compound & space group & theory & resistivity times mean free path along worst axis [×10⁻¹⁶ Ω m²] \\
\hline
Ba3Ag2Bi4 intermetallic & C2/m, #12 & ML-r²SCAN+rVV10 & 363 \\
ZnRh9Ir2 intermetallic & P-3m1, #164 & ML-r2SCAN & 10.1 \\
Zr2GaSi2Sb & Cmcm, #63 & ML-r2SCAN & 51 \\
MnNi2Co9 intermetallic & P4/mmm, #123 & ML-r2SCAN & 9.7 \\